| compound | space group | case | method | result |
|---|---|---|---|---|
| Ca3Y(BO3)3 | R-3 | at T = 300 K | ML-DFT-r2SCAN | isotopically pure lattice thermal conductivity 1.42 W/(m K) |
| lead sulfide PbS2 | P-3m1 | - | ML-r²SCAN+rVV10 | mean lattice thermal conductivity with one isotope of each element at 300 K by the Boltzmann equation in r2SCAN 4.6 W/(m K) |
| tin niobium oxide SnNb2O6 | R3m | at T = 300 K | ML-DFT-r2SCAN | isotopically pure lattice thermal conductivity 1.39 W/(m K) |
| cesium dysprosium thallium oxide CsDy2TlO4 | P321 | temperature: 300 | ML-DFT-r2SCAN | mean lattice thermal conductivity with one isotope of each element at 300 K by the Boltzmann equation in r2SCAN 2.20 W/(m K) |
| Sr2InPaO6 | P21/c | - | ML-DFT-r2SCAN | mean lattice thermal conductivity with one isotope of each element at 300 K by the Boltzmann equation in r2SCAN 3.6 W/(m K) |
| Ba4MgTa10O30 | Imm2 | at 300 K | ML-DFT-r2SCAN | isotopically pure lattice thermal conductivity 2.55 W/(m K) |
| Tl2Ni3F8 | R-3m | at 300 K | ML-r²SCAN+U+rVV10 | isotopically pure lattice thermal conductivity 2.15 W/(m K) |
| SrLaAgTe2Se | Cmcm | at T = 300 K | ML-r²SCAN+rVV10 | isotopically pure lattice thermal conductivity 1.38 W/(m K) |
| dysprosium aluminum gallium oxide Dy4AlGa3O12 | C2 | at T = 300 K | ML-DFT-r2SCAN | isotopically pure lattice thermal conductivity 5.9 W/(m K) |
| Zn2Si2Sb3P | C2 | - | ML-r²SCAN+rVV10 | mean lattice thermal conductivity with one isotope of each element at 300 K by the Boltzmann equation in r2SCAN 17.2 W/(m K) |
| CsMnBr3 | P63/mmc | at 300 K | ML-r²SCAN+U+rVV10 | isotopically pure lattice thermal conductivity 0.71 W/(m K) |
| Ca4Cr2As4PdO18 | P-62m | at T = 300 K | ML-r²SCAN+U | isotopically pure lattice thermal conductivity 2.35 W/(m K) |
| gallium manganese sulfide Ga2MnS4 | P-1 | at T = 300 K | ML-r²SCAN+rVV10 | isotopically pure lattice thermal conductivity 7.2 W/(m K) |
| FeTaO4 | C2/m | at 300 K | ML-r²SCAN+U | isotopically pure lattice thermal conductivity 9.7 W/(m K) |
| Tb2Ge2O7 | Fd-3m | - | ML-DFT-r2SCAN | mean lattice thermal conductivity with one isotope of each element at 300 K by the Boltzmann equation in r2SCAN 6.2 W/(m K) |
| KCaBe2(BO3)2F | P-31c | at 300 K | ML-DFT-r2SCAN | isotopically pure lattice thermal conductivity 4.5 W/(m K) |
| calcium gallium niobium oxide Ca2GaNbO6 | C2/c | at T = 300 K | ML-DFT-r2SCAN | isotopically pure lattice thermal conductivity 3.8 W/(m K) |
| BaAuScSe2S | Cmcm | temperature: 300 | ML-DFT-r2SCAN | mean lattice thermal conductivity with one isotope of each element at 300 K by the Boltzmann equation in r2SCAN 1.39 W/(m K) |
| W2Si3As6Se | P3m1 | temperature: 300 | ML-r²SCAN+rVV10 | mean lattice thermal conductivity with one isotope of each element at 300 K by the Boltzmann equation in r2SCAN 45 W/(m K) |
| HfGe2O6 | P4_2/mnm | at T = 300 K | ML-DFT-r2SCAN | isotopically pure lattice thermal conductivity 11.5 W/(m K) |
| bismuth molybdenum nitride Bi2MoN4 | Fd-3m | at T = 300 K | ML-r²SCAN+U | isotopically pure lattice thermal conductivity 4.5 W/(m K) |
| lithium calcium vanadium nitride Li3CaVN3 | R-3 | at T = 300 K | ML-DFT-r2SCAN | isotopically pure lattice thermal conductivity 6.9 W/(m K) |
| Mg3HgSe4 | P-43m | - | ML-r²SCAN+rVV10 | mean lattice thermal conductivity with one isotope of each element at 300 K by the Boltzmann equation in r2SCAN 3.06 W/(m K) |
| Mg2Be3TeS4 | I-4m2 | - | ML-r²SCAN+rVV10 | mean lattice thermal conductivity with one isotope of each element at 300 K by the Boltzmann equation in r2SCAN 19.9 W/(m K) |
| sodium cadmium telluride Na2CdTe2 | Ibam | - | ML-DFT-r2SCAN | mean lattice thermal conductivity with one isotope of each element at 300 K by the Boltzmann equation in r2SCAN 0.61 W/(m K) |
| cobalt neodymium oxide CoNdO3 | R-3c | - | ML-DFT-r2SCAN | mean lattice thermal conductivity with one isotope of each element at 300 K by the Boltzmann equation in r2SCAN 4.4 W/(m K) |
| barium cadmium arsenide BaCd2As2 | P-3m1 | at T = 300 K | ML-r²SCAN+rVV10 | isotopically pure lattice thermal conductivity 3.5 W/(m K) |
| SiP4Pt2O16 | P1 | at T = 300 K | ML-r²SCAN+rVV10 | isotopically pure lattice thermal conductivity 6.0 W/(m K) |
| In3Ga3F16 | R3 | at 300 K | ML-DFT-r2SCAN | isotopically pure lattice thermal conductivity 1.35 W/(m K) |
| Na2AuAs | Cmcm | at 300 K | ML-r²SCAN+rVV10 | isotopically pure lattice thermal conductivity 1.35 W/(m K) |
| Ni2ZrO5 | Pbam | at 300 K | ML-r²SCAN+U | isotopically pure lattice thermal conductivity 9.2 W/(m K) |
| Y2Sc4O8Te | P4/mmm | temperature: 300 | ML-DFT-r2SCAN | mean lattice thermal conductivity with one isotope of each element at 300 K by the Boltzmann equation in r2SCAN 5.4 W/(m K) |